Task: estimate the ML-r2SCAN shifted to the HSE06 gap result for hexagonal CaN2Pr2Se2 (P6_3/m, no. 176).
Answer: direct absorption onset at α = 10 μm⁻¹ 2.76 eV

Task: estimate the ML-r2SCAN result for cubic AuCo18La36Pt2 (Im-3, no. 204).
Answer: ε_1 at 633 nm -3.8

Task: estimate the ML-r2SCAN with HSE06 band edges result for a H_i center in trigonal Ag2GaInO4 (P-3m1, no. 164) (remark: further charges may be stable).
Answer: transition level ε(+/0) measured down from the CBM 0.05 eV

Task: estimate the ML-HSE06 result for orthorhombic Am3GdO14Zr4 (Pnma, no. 62).
Answer: below-gap reflectance 0.132

Q: What does ML-r2SCAN+rVV10 give for P2/c ScTaO4(010) on Fm-3m LaP(100)?
A: The closest atomic contact across the interface is 2.52 Å.

Q: What does ML-r2SCAN+U give for rhombohedral Nb7O12 (R3c, no. 161)?
A: The Young's modulus is 192 GPa.

Task: estimate the ML-r2SCAN result for PrHo3Se6 (P21/m).
Answer: polaron effective mass m_p* (holes) 0.73 m0

Q: What does ML-r2SCAN give for Ti10Ru2O15 (P-421m)?
A: The root-mean-square Fermi velocity is 2.15 ×10⁵ m/s.